Estimates, from a fitted model

For each compound: ML-estimated bandgap [electron volts]; ML-estimated atomic volume [Å³ per atom]; ML-estimated melting point [K]; ML-estimated high-frequency dielectric constant; ML-estimated formation enthalpy [eV/atom]
Rh₀.₀₅C₀.₉₅O₂, 3.24 13.26 418 2.5 -1.32
Rb₂Se₄Ru₄O₁₉, 1.82 14.94 969 4.1 -1.14
Ca2NiTeO6, 3.68 11.52 1957 3.7 -2.27
Mg₀.₅Sr₀.₅Bi₂O₆, 2.01 14.08 1338 4.7 -1.43
Cs₂SnCl₅.₉₄I₀.₀₆, 4.45 31.1 801 2.7 -1.79
Ge0.54Sn0.46O2, 4.01 10.57 1693 3.9 -1.96
CsTbAg₂S₃, 2.35 25.1 1290 5.7 -1.27
CoH6C3.6Ir0.4S6, 2.26 14.86 584 4.4 -0.10
CuYb(AuSe3)2, 0.64 22.8 972 13 -0.52
LaBiS₀.₉₂Te₀.₀₈SeO, 0.49 23.7 1411 13 -1.84
Si₀.₉₅Ge₀.₀₅O₂, 8.18 12.86 1428 2.4 -3.08
Ho₂MnNiS₆, 0.79 18.91 1426 9 -1.50
TeS, 1.38 27.7 589 11 0.00
Ba(GaTe₂)₂, 1.41 34.6 1198 7.4 -0.92
RbTb₂InS₅, 2.40 25.4 1545 5.3 -1.82
MnV₁.₈₅P₀.₁₅O₆, 1.57 11.86 1210 5.2 -2.36
CoFe₅O₈(OH)₂, 1.70 9.58 1429 5.4 -1.56
Lu₅In₀.₇₅Ga₀.₂₅S₉ [P1̄], 2.65 23.0 1723 5.8 -2.00
Cl2Cd(SeO3)2, 4.40 17.76 582 3.0 -0.86
RbGdZnSe₃, 2.85 28.7 1459 5.4 -1.60
RbHgCl₃, 3.45 30.0 625 3.2 -1.41
Cs₂PdSe₂, 1.57 32.7 1003 5.6 -1.04
CsIn₃Se₅, 2.16 31.9 1117 5.5 -0.85
Nd₃WBr₃O₆ [P6₃/m], 3.35 16.57 1672 4.5 -2.97